Estimated by a model fitted to DFT

1. wurtzite GaN, Ga on N's site next to interstitial Li: ML-predicted HSE06 stabilization energy of the pair in Ga_N(-1) + Li_i(+1) → Ga_N–Li_i(0) 0.84 eV
2. 4H-SiC, Al_C-O_C pair: estimated HSE06 complex binding energy for total charge +1 1.58 eV